Estimated by a model fitted to DFT

- 4H-SiC in P63mc, single Ag atom replacing C paired with the Fe_i defect at nearest-neighbour distance: ML-predicted HSE06 energy lowering upon pairing, Ag_C(-1) + Fe_i(+1) → Ag_C–Fe_i(0) 1.84 eV
- baddeleyite-type HfO2, complex of Li substituting for Hf and the Li interstitial at nearest-neighbour separation: ML-predicted HSE06 binding energy in the neutral charge state 5.54 eV